ML estimates for known or invented materials (not simulated directly).

When Ge0.62Sc0.38O1.385N0.284 glass is calculated with ML-r2SCAN (remark: a learned potential made the glass), the estimated bandgap with tail states is 3.11 eV.
We ran ML-HSE06+SOC on Al0.0625Ga0.9375As0.4375Sb0.5625/In0.875Al0.125P0.8125Sb0.1875, strained to InP (110) (remark: this method failed a lab check) and found that its conduction band offset Ec(In0.875Al0.125P0.8125Sb0.1875) − Ec(Al0.0625Ga0.9375As0.4375Sb0.5625) is -0.15 eV.
When TiMn2V2GeSe8 (P4mm) is calculated with ML-r²SCAN+rVV10, the ΔHf is -0.87 eV/atom.
When SrFeV4O12 (C2) is calculated with ML-r²SCAN+U, the hole effective mass mh* is 22.6 m0.